| formula | space group | theory | result |
|---|---|---|---|
| Bi2MnTiO6 | Pc | ML-r2SCAN+U and HSE06 | optical permittivity ε_opt 5.52 |
| Rb6Sm7Y7Te6O18 | P1 | ML-r²SCAN | r2SCAN-calculated ε_inf 4.47 |
| Al₃AsS₃ | #31 | ML-HSE | optical permittivity ε_opt 5.22 |
| Ag₂HgGeS₄ | #5 | ML-r2SCAN and r2SCAN+rVV10 | optical permittivity ε_opt 7.55 |
| Mg2Co3CuO8 | I41/a | ML-r²SCAN | r2SCAN-calculated ε_inf 7.66 |
| GeSi2O2 | P1 | ML-PBEsol+U | optical permittivity ε_opt 6.55 |
| Sc₆Si₃Mo₂WO₂₄ | #2 | ML-HSE | optical permittivity ε_opt 3.98 |
| Rb2CrO4 | Pnma | ML-HSE | optical permittivity ε_opt 2.65 |
| Sr11P10 | Fm-3m | ML-r2SCAN and r2SCAN+rVV10 | optical permittivity ε_opt 7.15 |
| Ac₂IrO₅ | #87 | ML-r2SCAN and PBEsol+U | optical permittivity ε_opt 8.6 |
| Cs₄CdMg₃F₁₂ | #166 | ML-HSE | optical permittivity ε_opt 2.20 |
| SrSeO4 | Cmcm | ML-r²SCAN | optical permittivity ε_opt 2.67 |
| Y₉BeZnGa₅S₂₃ | #8 | ML-r²SCAN | r2SCAN-calculated ε_inf 6.06 |
| Sr₂PdF₆ | #64 | ML-HSE | optical permittivity ε_opt 2.32 |
| AlPSe₂S₂ | #1 | ML-HSE | optical permittivity ε_opt 5.15 |
| Mg₂CrGa₂Co₄GeO₁₄ | #166 | ML-HSE | optical permittivity ε_opt 3.98 |
| ordered Hf₀.₅Ti₀.₅S₃ | #2 | ML-r²SCAN | optical permittivity ε_opt 8.2 |
| Li₃Ni₂CoO₆ | #12 | ML-HSE | optical permittivity ε_opt 5.54 |
| PbPdF₄ | #140 | ML-r²SCAN | optical permittivity ε_opt 3.47 |
| Y3Mo2SbO12 | Pc | ML-r²SCAN | r2SCAN-calculated ε_inf 4.89 |
| BaCuC₄O₁₀ | #130 | ML-HSE | optical permittivity ε_opt 2.56 |
| Na₃MgHP₂O₈ | #1 | ML-HSE | optical permittivity ε_opt 2.34 |
| PaH₅ | #15 | ML-r2SCAN and r2SCAN+rVV10 | optical permittivity ε_opt 10.3 |
| Li₈CaMg₇P₈ | #216 | ML-r²SCAN | optical permittivity ε_opt 6.36 |
| SrGa2O4 | P21/c | ML-HSE | optical permittivity ε_opt 3.03 |
| Dion–Jacobson layered perovskite CsLaNb₂O₇ | - | ML-r²SCAN | r2SCAN-calculated ε_inf 4.31 |
| SrCaFe₄O₈ | #44 | ML-HSE | optical permittivity ε_opt 4.00 |
| Y₂SiO₄Se | #57 | ML-HSE | optical permittivity ε_opt 4.47 |
| AcGdTaAsS₄O₄ | #62 | ML-HSE | optical permittivity ε_opt 4.90 |
| LaCuO₂ | #166 | ML-r²SCAN | r2SCAN-calculated ε_inf 4.57 |
| BaO | I4/m | ML-r2SCANh | optical permittivity ε_opt 3.58 |
| CsB₂Cu₃Se₅ | #63 | ML-r²SCAN | r2SCAN-calculated ε_inf 5.35 |